None of the values below was calculated or measured; each is a machine-learned estimate of what the named method would yield. Some random noise has been added.

Here the neutral complex binding energy for Te on the O sublattice adjacent to Re substituting for Al in α-Al2O3 is given by ML-HSE06 as about 2.1 eV.
The short answer is that the ML-r2SCAN segregation energy (final minus initial energy as the dopant leaves the semiconductor interior for the best interface site) for the Pd interstitial sitting between the Al film and the Si(001) surface (remark: an idealized interface) is about -2.5 eV.
What does ML-HSE06 give for the association energy (energy released on pairing, with all species neutral) of Pd at a site normally held by Si and an extra Cl atom between lattice sites on neighbouring sites in Si? 1.5 eV.
If you need the solute segregation energy (energy with the dopant at its preferred interface site less that with it in the semiconductor) for an interface between WSi2 (MoSi2 type) and Si(001) containing one C atom in place of a host Si atom (remark: an idealized interface), ML-r2SCAN gives about 0.0 eV.
For the bulk-to-interface segregation energy of one Au atom in an interstitial position where Ta5Si3 meets Si(111) (remark: an idealized interface), ML-r2SCAN yields -1.98 eV.
ML-HSE06 predicts the pair binding energy (energy of the isolated neutral defects minus that of the neutral pair) for interstitial vanadium immediately neighbouring the Au_C substitutional defect in C to be about 4.1 eV.
Based on ML-r2SCAN, the bulk-to-interface transfer energy (dopant energy at the best interface site minus that in the semiconductor) for interstitial Fe at the boundary between Si(110) and a film of YPt2 (remark: an idealized interface) is estimated at -1.6 eV.
The entry for one Li atom in an interstitial position where Ru meets Ge(110) (remark: an idealized interface) records the ML-r2SCAN bulk-to-interface segregation energy as about -0.62 eV.
If you need the neutral binding energy (referenced to the two isolated neutral defects, positive if pairing is favoured) for the 1NN complex of an interstitial O atom with C at a site normally held by Se in bulk 2H-WSe2, ML-HSE06 gives about 1.7 eV.
ML-HSE06 total binding energy (neutral cluster relative to all its separate neutral parts, positive if bound) for a single SeGe3V defect in silicon: 4.0 eV.
The ML-HSE06 pair binding energy (neutral charge states, negative if unbound) for the nearest-neighbour pair of a single P atom replacing N and Sb on the N sublattice in Si3N4 (P63/m) is 0.3 eV.
Within ML-HSE06, the binding energy (neutral pair relative to its separate neutral parts, positive if bound) for a single Ca atom replacing C and one Au atom in place of a host C atom in adjacent positions in the diamond lattice comes to 2.9 eV.
Checked the ML-HSE06 binding energy (neutral pair relative to its separate neutral parts, positive if bound) for a defect pair in C (Fd-3m) with an extra F atom between lattice sites next to Ni occupying one C site and got 2.7 eV.
[ML-r2SCAN] The minimum segregation energy (interface minus semiconductor interior, at the most favourable site) for an interface between Ca and Si(110) containing the Sc_i defect (remark: an idealized interface) is about -0.7 eV.
